ML-r2SCAN gives AgIn<sub>2</sub>BO<sub>5</sub> (P-6m2, hexagonal) an elastic shear modulus of 41.9 GPa.
ML-r²SCAN+rVV10 gives Cs<sub>2</sub>VTe<sub>3</sub> (150) (Cmcm, orthorhombic) a VBM depth below vacuum of 3.63 eV.